Surrogate-model predictions

compound & system & functional & binding energy of the complex formed via Ni_Hf(-2) + Si_Hf(0) → Ni_Hf–Si_Hf(-2) [eV] \\
\hline
m-HfO2 & Ni occupying one Hf site and one Si atom in place of a host Hf atom on neighbouring sites & estimated HSE06 & 0.62 \\